{"formula": "Zr3N4", "sg": "I-43d, cubic", "case": "neutral vacancy on the nitrogen sublattice, N-rich", "xc": "ML-r2SCAN", "formation energy [eV]": 2.8}